Machine-learning estimates, not calculations

estimated r2SCAN+rVV10 predicts that PtIn2(111) grown on CuAu(110) has a work of separation of 2 J/m².
estimated r2SCAN+rVV10 gives R-3 La4Ti3O12(01-12) on R-3 NaBiO3(0001) a work of separation of 1.3 J/m².